ML-r2SCAN gives Hf3Pt3Sb4 [I-43d] a hole density-of-states effective mass of 8 m_e.
ML-r2SCAN+rVV10 gives C8H40Ti4O16P4 [P2_1/c] a hole density-of-states effective mass of 13 m_e.
ML-r2SCAN+rVV10 predicts that C20CdF18N2O10 [P-1] has a hole density-of-states effective mass of 12 m_e.
ML-r2SCAN+U gives KU(PO4)2 [I4122] a hole density-of-states effective mass of 23 m_e.
ML-r2SCAN+rVV10 predicts that C2H3KN10O3 [P21/c] has a hole density-of-states effective mass of 12 m_e.
ML-r2SCAN+rVV10 gives GeSe6Si2 [P-4n2] a hole density-of-states effective mass of 2.3 m_e.
ML-r2SCAN predicts that IrO6TeTl [P312] has a hole density-of-states effective mass of 3.6 m_e.
ML-r2SCAN+rVV10 predicts that CeF2O [P2_1/m] has a hole density-of-states effective mass of 8 m_e.
ML-r2SCAN+rVV10 gives AsKLiNa [P6_3mc] a hole density-of-states effective mass of 3.5 m_e.
ML-r2SCAN+rVV10 gives C10H11BrO4 [P-1] a hole density-of-states effective mass of 8 m_e.
ML-r2SCAN gives LiSbClF3 [I-42m] a hole density-of-states effective mass of 5 m_e.
ML-r2SCAN predicts that P2Pb3S8 [C2/c] has a hole density-of-states effective mass of 3.1 m_e.
ML-r2SCAN gives hafnium oxide sulfate [Pnma] a hole density-of-states effective mass of 5 m_e.
ML-r2SCAN predicts that Rb3ZnH5 [I4/mcm] has a hole density-of-states effective mass of 1.2 m_e.
ML-r2SCAN gives PbSi17O36 [I-4] a hole density-of-states effective mass of 16 m_e.
ML-r2SCAN+rVV10 gives Na4SSe [P4/mmm] a hole density-of-states effective mass of 6 m_e.
ML-r2SCAN predicts that F7RbSrZr [Cmcm] has a hole density-of-states effective mass of 16 m_e.
ML-r2SCAN predicts that FrO8Se2Sm [P-1] has a hole density-of-states effective mass of 9 m_e.
ML-r2SCAN gives KO6SnV2 [P-1] a hole density-of-states effective mass of 6 m_e.
ML-r2SCAN+rVV10 predicts that NpSSe17Sr2Tl3 [C2/m] has a hole density-of-states effective mass of 3.3 m_e.
ML-r2SCAN+rVV10 gives C7H11MnN5O7 [P-1] a hole density-of-states effective mass of 16 m_e.
ML-r2SCAN gives O12P4RbSm [P2_1/c] a hole density-of-states effective mass of 14 m_e.
ML-r2SCAN+rVV10 gives Cs3HI2 [P-3m1] a hole density-of-states effective mass of 12 m_e.
ML-r2SCAN+rVV10 gives Al4InTe7 [Pmn2_1] a hole density-of-states effective mass of 5 m_e.